amorphous germanium-silicon-selenium-sulfur (29 at.% Ge, 23 at.% Si, 35 at.% Se and 13 at.% S) was studied in ML-r2SCAN+rVV10 (remark: a learned potential made the glass), where its Young's modulus equals 30.7 GPa.
Within ML-r2SCAN+rVV10, amorphous Sb31Ge33S36 (remark: a learned potential made the glass) is found to have a Young's modulus of 33.9 GPa.
Within ML-r2SCAN+rVV10, amorphous Ta50Nb26Ti15Zr9 oxide (remark: a learned potential made the glass) is found to have a Young's modulus of 90 GPa.
Within ML-r2SCAN+rVV10, amorphous iron-barium alloy (56 at.% Fe and 44 at.% Ba, 2.821 g/cm3) (remark: a learned potential made the glass) is found to have a Young's modulus of 47.8 GPa.
a-Si28.8Ca12.4O36.5N22.4 was studied in ML-r2SCAN+rVV10 (remark: a learned potential made the glass), where its Young's modulus equals 109 GPa.
Within ML-r2SCAN+rVV10, a-Al32.1Li13.1O54.8 (remark: a learned potential made the glass) is found to have a Young's modulus of 124 GPa.
amorphous Hf96Ta4 oxide was studied in ML-r2SCAN+rVV10 (remark: a learned potential made the glass), where its Young's modulus equals 150 GPa.
amorphous germanium-antimony-tellurium-selenium (21 at.% Ge, 39 at.% Sb, 35 at.% Te and 5 at.% Se) was studied in ML-r2SCAN+rVV10 (remark: a learned potential made the glass), where its Young's modulus equals 27.0 GPa.
Within ML-r2SCAN+rVV10, amorphous Ge15Te83Se2 (remark: a learned potential made the glass) is found to have a Young's modulus of 19.1 GPa.
a-Si28Al12Sr1.2O25.9N32.9 was studied in ML-r2SCAN+rVV10 (remark: a learned potential made the glass), where its Young's modulus equals 176 GPa.
amorphous Zr80Mg12Sr8 oxynitride with 19% N was studied in ML-r2SCAN+rVV10 (remark: a learned potential made the glass), where its Young's modulus equals 131 GPa.
a-SiB1.733C2.267N1.667 (2.620 g/cm3) was studied in ML-r2SCAN+rVV10 (remark: a learned potential made the glass), where its Young's modulus equals 261 GPa.
amorphous gallium-carbon-hydrogen (34 at.% Ga, 55 at.% C and 11 at.% H, 2.134 g/cm3) was studied in ML-r2SCAN+rVV10 (remark: a learned potential made the glass), where its Young's modulus equals 152 GPa.
Within ML-r2SCAN+rVV10, amorphous germanium-phosphorus-tellurium-sulfur (9 at.% Ge, 10 at.% P, 11 at.% Te and 70 at.% S) (remark: a learned potential made the glass) is found to have a Young's modulus of 13.1 GPa.
Within ML-r2SCAN+rVV10, amorphous Si52N30C18 at 2.272 g/cm³ (remark: a learned potential made the glass) is found to have a Young's modulus of 148 GPa.
Within ML-r2SCAN+rVV10, a-Si18.4Ta8.6La5.9O67.1 (remark: a learned potential made the glass) is found to have a Young's modulus of 69 GPa.